Machine-learning estimates for possibly hypothetical materials (not first-principles results):

amorphous Y0.8Ga0.2O1.5 on Ge / ML-r2SCAN with hybrid band edges (remark: a learned potential made the glass; this method failed a lab check) / electron tunneling barrier: 2.3 eV
monoclinic HNaS₃ [P2₁] / ML-r2SCAN meta-GGA / predicted band-gap energy: 2.1 eV
a-Ti₀.₉Dy₀.₁O₁.₉₅ on a GaAs substrate / ML-r2SCAN with hybrid band edges (remark: a learned potential made the glass; this method failed a lab check; 4f levels left out) / electron tunneling barrier: 0.7 eV
Mg2HfTiN4 [C2] / ML-r2SCAN meta-GGA / shear modulus: 157 GPa
Ta₂C on GaAs (001) / ML-r2SCAN meta-GGA / interfacial energy per unit area (γ_int): 1.2 J/m2
LaGaO₃–LaAlO₃ heterointerface, (001) orientation, at the in-plane lattice constant of CaZrO₃ / an ML model of a dielectric-dependent hybrid+SOC (remark: this method failed a lab check) / conduction-band offset (LaAlO₃ minus LaGaO₃): -0.1 eV
monoclinic In₃O₄Si₉Zr₄ [P2/m] / ML-DFT (PBEsol) / predicted band-gap energy: 0.0 eV
monoclinic Al₇O₄₈RhW₁₂ [Cc] / ML-HSE06 hybrid DFT / predicted band-gap energy: 3.9 eV